Estimates, from a fitted model

For each compound: ML-estimated heat of formation [eV/atom]; ML-estimated bulk modulus [GPa]; ML-estimated shear modulus [GPa]
K₂H₂WO₅, -1.9, 26, 12
GeBr, -0.46, 14, 7.3
Ge3C, 0.21, 110, 78
Sr₂Fe₂O₂Te₃, -1.5, 51, 26
Tl₂Hg₂PtF₈, -1.6, 43, 12
Ba₂YCrAg₂, -0.10, 28, 13
VS₀.₉₃₈₇Se₀.₁₀₄₃, -1.1, 110, 71
Se₅I₃ (P6₃/mcm, #193), 0.01, 13, 7.5
EuBr₃ (europium(III) bromide) (P6₃/m, #176), -2.0, 25, 11
K₃AlH₆ (potassium hexahydridoaluminate), -0.32, 22, 15
Si3Ni2, -0.35, 160, 66
Eu2HgO4, -2.6, 110, 41
Ta6Ni16Ge7, -0.40, 200, 72
LiTb₄Se₄BrO₁₇, -2.3, 80, 34
TlH₂N, 0.05, 17, 10
Ba12O29Zn17, -2.3, 100, 43